These calculated values have been blurred a little, so none is exact

4H-SiC (P63mc), complex of an interstitial O atom and Ge substituting for Si at nearest-neighbour separation by approximate HSE06 → neutral complex dissociation energy 0.01 eV
Si2N2O (Cmc21), substitutional B on the Si sublattice next to N substituting for O by approximate HSE06 → binding energy associated with B_Si(+1) + N_O(+1) → B_Si–N_O(+2) 2.1 eV
germanium, B-on-Ge substitution immediately neighbouring one Sn atom in place of a host Ge atom by approximate HSE06 → Fermi-level-dependent binding energy at mid-gap -0.36 eV
zinc-blende SiGe (F-43m), P substituting for Ge with As occupying one Si site as its nearest neighbour, an ordered alloy by approximate HSE06 (remark: As_Si–P_Ge can rearrange into a lower defect) → association energy for As_Si(+1) + P_Ge(+1) + e⁻ → As_Si–P_Ge(+1) -0.15 eV
silicon, one Ge atom in place of a host Si atom paired with In at a site normally held by Si at nearest-neighbour distance by approximate HSE06 (remark: Ge_Si–In_Si(0) may not be converged) → binding energy with pair and constituents neutral -0.08 eV
m-HfO2, one N atom in place of a host O atom next to C on the O sublattice by approximate HSE06 (remark: a level of C_O–N_O may be missing) → complex binding energy for total charge +3 2.2 eV
wurtzite AlN (P63mc), Ge replacing an Al atom next to Ti on the Al site by approximate HSE06 → binding energy of the pair in charge state +2 -1.23 eV
α-quartz SiO2, single Al atom replacing Si as a nearest neighbour of a single C atom replacing Si by approximate HSE06 → binding energy (positive if they attract) (between neutral defects) 1.5 eV
diamond, As on C's site next to S on C's site by approximate HSE06 (remark: As_C–S_C(0) has rearranged away from the named sites; the host may rearrange around As_C–S_C(0)) → association energy for As_C(0) + S_C(0) → As_C–S_C(0) 2.91 eV
wurtzite GaN, As_N-H_i complex by approximate HSE06 → fixed-charge binding energy for As_N(0) + H_i(-1) → As_N–H_i(-1) 0.4 eV
zinc-blende GaAs (F-43m), Si_Ga-Te_As complex by approximate HSE06 → binding energy, neutral complex from neutral partners -0.69 eV
β-Ga2O3, Ca on Ga's site next to Ge on Ga's site by approximate HSE06 → binding energy of the +1 complex -0.05 eV
bulk 2H-WS2, complex of the C-on-S substitution and Mo on the W sublattice at nearest-neighbour separation by approximate HSE06 → binding energy in the neutral charge state -0.01 eV
quartz-type GeO2, complex of substitutional phosphorus on the germanium sublattice and substitutional phosphorus on the germanium sublattice by approximate HSE06 → binding energy (positive if they attract) (Fermi level at mid-gap) -1 eV
monoclinic ZrO2 (P21/c), C_O-F_O pair by approximate HSE06 (remark: the host may rearrange around C_O(+4)) → defect-pair binding energy for C_O(+4) + F_O(+1) → C_O–F_O(+5) 0 eV
α-Al2O3, complex of magnesium substituting for aluminum and yttrium at an aluminum site by approximate HSE06 → binding energy (positive if they attract) (Mg_Al(0) + Y_Al(+1) → Mg_Al–Y_Al(+1)) 0.04 eV
h-BN, one Mg atom in place of a host B atom next to Mg at a site normally held by B by approximate HSE06 (remark: Mg_B–Mg_B(+2) can rearrange into a lower defect; the host may rearrange around Mg_B–Mg_B(+2); Mg_B–Mg_B can rearrange into a lower defect) → binding energy (Fermi level at the valence band's top) 2.21 eV
HfZrO4 (Pc), Al on the Zr sublattice and N on the O sublattice on neighbouring sites, an ordered alloy by approximate HSE06 → binding energy (positive if they attract) (Al_Zr(-1) + N_O(+2) → Al_Zr–N_O(+1)) 1.63 eV
β-Si3N4, B on the Si sublattice in the first coordination shell of a vacant N site by approximate HSE06 → binding energy (positive if they attract) (B_Si(-1) + v_N(+1) → B_Si–v_N(0)) 2.96 eV
hexagonal La2O3 (P-3m1), Sr substituting for La immediately neighbouring a single O vacancy by approximate HSE06 → complex binding energy with E_F at mid-gap 0.33 eV
zinc-blende ZnSe (F-43m), complex of Al on the Zn site and a vacant Zn site by approximate HSE06 (remark: the host may rearrange around Al_Zn–v_Zn(+1)) → fixed-charge binding energy (q = +1) 0.13 eV
bulk 2H-WSe2, nearest-neighbor pair of a W vacancy and an O_Se substitution by approximate HSE06 → binding energy of the complex formed via O_Se(0) + v_W(-1) → O_Se–v_W(-1) 0.66 eV
bulk 2H-MoS2, Cl at a S site next to a V_S vacancy by approximate HSE06 (remark: Cl_S–v_S(+1) has its parts in two layers) → binding energy evaluated at the valence band's top 0.35 eV